Machine-learning estimates, not calculations

Task: estimate the estimated HSE06 result for substitutional Mn on the Si site directly beside the C_i defect in 4H-SiC (space group P63mc) (remark: shallow levels aren't counted).
Answer: +1/0 ionization level above the VBM 1.48 eV

Q: What does ML-predicted HSE06 give for the N_C-Be_i pair in diamond (remark: shallow levels aren't counted)?
A: The ε(+1/0) − E_V is 3.12 eV.

Q: What does estimated DFT-HSE06 give for a fluorine substitutional on oxygen adjacent to an interstitial vanadium atom in cubic scandium(III) oxide (space group Ia3̄, cubic) (remark: shallow levels aren't counted)?
A: The E(4+/3+) - E_VBM is 2.1 eV.

Task: estimate the ML-predicted HSE06 result for the nearest-neighbour configuration of a single Si atom replacing N and a single F atom replacing N in bulk hexagonal BN (remark: shallow levels aren't counted).
Answer: thermodynamic charge transition level (+3/+2) from the valence band 0.68 eV

Task: estimate the surrogate HSE06 result for a Li atom at an interstitial site beside Cd substituting for Zr in monoclinic ZrO2 (remark: shallow levels aren't counted).
Answer: thermodynamic charge transition level (+1/-1) from the valence band 0.93 eV

Q: What does estimated HSE06 give for substitutional Se on the O site immediately neighbouring P at a site normally held by Be in wurtzite BeO (space group P63mc) (remark: shallow levels aren't counted)?
A: The position of the -1/-3 level above the VBM is 8.2 eV.

Q: What does estimated HSE06 give for N occupying one O site paired with one Ni atom in an interstitial position at nearest-neighbour distance in monoclinic HfO2 (remark: shallow levels aren't counted)?
A: The 0/-1 charge-state transition energy above the VBM is 3.62 eV.

Task: estimate the estimated HSE06 result for a complex of a germanium atom occupying a magnesium site and interstitial hydrogen in rock-salt MgO (remark: shallow levels aren't counted).
Answer: ε(+3/+1) above the valence band maximum 3.27 eV

Task: estimate the ML-estimated HSE06 result for substitutional P on the O site and a single Br atom replacing O side by side in hafnon, HfSiO4 (remark: shallow levels aren't counted).
Answer: ε(0/-2) − E_V 6.03 eV

Q: What does ML-predicted HSE06 give for Ti at a site normally held by Si adjacent to the Fe_i defect in β-Si3N4 (remark: shallow levels aren't counted)?
A: The transition level above valence band (-1/-2) is 5.11 eV.

Q: What does surrogate HSE06 give for the nearest-neighbour pair of a single Cr interstitial and an interstitial Li atom in α-Ge (remark: shallow levels aren't counted)?
A: The transition level above valence band (+2/+1) is 0.33 eV.

Q: What does estimated HSE06 give for a complex of Ga substituting for Si and Sc at a Ge site in SiGe, ordered as zinc blende (the real alloy is random) (remark: shallow levels aren't counted)?
A: The thermodynamic 0/-1 level above the valence band is 0.17 eV.